Estimated by a model fitted to DFT

Q: What does ML-estimated HSE06 give for the first-neighbour pair formed by Re occupying one Sn site and Ge on the Sn sublattice in rutile SnO2 [P42/mnm]?
A: The defect-pair binding energy for Ge_Sn(0) + Re_Sn(+1) → Ge_Sn–Re_Sn(+1) is 0.06 eV.

Task: estimate the ML-HSE06 result for a nearest-neighbor pair of W on the Ga site and Ge at a Ga site in zinc-blende GaSb.
Answer: binding energy with pair and constituents neutral 0.28 eV

Task: estimate the estimated HSE06 result for the Ca_Hf-Ca_Hf complex in baddeleyite-type HfO2.
Answer: binding energy of the pair in charge state -4 -0.78 eV

Q: What does estimated HSE06 give for a Cu atom at an interstitial site next to interstitial Ni in 4H-SiC?
A: The energy gain upon Cu_i(0) + Ni_i(0) → Cu_i–Ni_i(0) is 0.85 eV.

Q: What does surrogate HSE06 give for a nearest-neighbor pair of a Be atom at an interstitial site and Sb substituting for Ge in rutile GeO2?
A: The binding energy (positive if they attract) (between neutral defects) is 0.02 eV.

Q: What does estimated HSE06 give for the nearest-neighbour configuration of a single S atom replacing O and As substituting for O in orthorhombic Si2N2O?
A: The Fermi-level-dependent binding energy at the valence band's top is 0.25 eV.

Q: What does ML-predicted HSE06 give for the Ca_Zr-Mg_Zr pair in m-ZrO2?
A: The energy released by the reaction Ca_Zr(0) + Mg_Zr(0) → Ca_Zr–Mg_Zr(0) is 0.97 eV.

Task: estimate the estimated HSE06 result for the nearest-neighbour configuration of one Cl atom in an interstitial position and the Ti-on-Ga substitution in wurtzite GaN.
Answer: fixed-charge binding energy for Ti_Ga(+1) + Cl_i(+1) → Ti_Ga–Cl_i(+2) 0.03 eV

Task: estimate the ML-predicted HSE06 result for the Mo_Al-S_O pair in θ-Al2O3.
Answer: energy gain upon Mo_Al(+1) + S_O(0) → Mo_Al–S_O(+1) 0.49 eV

Q: What does ML-estimated HSE06 give for the Fe_i defect paired with the Mg_Cu substitutional defect at nearest-neighbour distance in cuprite Cu2O?
A: The energy lowering upon pairing, Mg_Cu(+1) + Fe_i(+1) → Mg_Cu–Fe_i(+2) is -0.32 eV.

Task: estimate the ML-HSE06 result for Re on the Ge sublattice next to interstitial C in germanium.
Answer: binding energy of the neutral pair 1.51 eV

Task: estimate the ML-predicted HSE06 result for fluorine in place of one oxygen atom next to germanium in place of one titanium atom in antiferrodistortive SrTiO3.
Answer: binding energy (Fermi level at the conduction band's bottom) -0.09 eV

Q: What does ML-predicted HSE06 give for a complex of silver at an indium site and zinc in place of one gallium atom in crystalline InGaZnO4, with Ga and Zn ordered in rows?
A: The binding energy, neutral complex from neutral partners is 0.33 eV.

Q: What does ML-estimated HSE06 give for I on S's site next to K on Mo's site in 2H-MoS2 [P63/mmc]?
A: The binding energy evaluated at the conduction band's bottom is 1.3 eV.

Task: estimate the estimated HSE06 result for substitutional La on the Si sublattice paired with a Na_Zr substitution in zircon, ZrSiO4.
Answer: association energy for La_Si(0) + Na_Zr(-1) → La_Si–Na_Zr(-1) 1.59 eV

Task: estimate the estimated HSE06 result for an extra O atom between lattice sites in the first coordination shell of Ag substituting for La in hexagonal La2O3 [P-3m1].
Answer: binding energy with the Fermi level at mid-gap 0 eV

Task: estimate the ML-estimated HSE06 result for the Ag_Si-Ge_Si complex in silicon.
Answer: binding energy (positive if they attract) (Ag_Si(-1) + Ge_Si(0) → Ag_Si–Ge_Si(-1)) 0.11 eV

Task: estimate the estimated HSE06 result for a nearest-neighbor pair of a Cr_i interstitial and interstitial Cr in wurtzite ZnO [P63mc].
Answer: binding energy (positive if they attract) (Cr_i(+1) + Cr_i(+2) → Cr_i–Cr_i(+3)) -0.33 eV

Task: estimate the estimated HSE06 result for Al on Ti's site next to interstitial Na in anatase TiO2 [I41/amd].
Answer: binding energy (positive if they attract) (Fermi level at the conduction band's bottom) 0.28 eV

Q: What does surrogate HSE06 give for the nearest-neighbour configuration of one Fe atom in place of a host Zn atom and Zr substituting for Zn in cubic ZnS?
A: The binding energy (positive if they attract) (Fermi level at the valence band's top) is -0.33 eV.

Task: estimate the ML-estimated HSE06 result for Li on Si's site next to Zr on Si's site in β-Si3N4.
Answer: binding energy (positive if they attract) (Li_Si(0) + Zr_Si(0) → Li_Si–Zr_Si(0)) 0.67 eV

Task: estimate the surrogate HSE06 result for In replacing a Ga atom paired with Sr substituting for Ga in zinc-blende GaAs [F-43m].
Answer: energy lowering upon pairing, In_Ga(0) + Sr_Ga(0) → In_Ga–Sr_Ga(0) 0.02 eV

Q: What does ML-predicted HSE06 give for the Ge_C-V_C pair in diamond (C)?
A: The binding energy of the neutral pair is 6.32 eV.

Task: estimate the estimated HSE06 result for Si on Cd's site next to interstitial H in cubic CdTe.
Answer: binding energy (positive if they attract) (Fermi level at the valence band's top) -0.36 eV